Crystal	Theory	Remark	Young's modulus [GPa]
amorphous Nb56Zr21Si23	ML-r²SCAN	a learned potential made the glass; the modulus is about 15% above a fully relaxed glass's	137